Estimates, from a fitted model

compound | ML-estimated Young's modulus [GPa]
Ag0.79Ge0.21, 77
Rh7Co, 350
Ta0.54Al0.16Mn0.075Fe0.225, 250
Nd2S2O7, 100
Ti0.1W0.9C, 590
Ni0.056Ti0.224Ta0.69V0.03C, 460
AlTi2B2, 340
Li3NO3 (space group I4cm), 60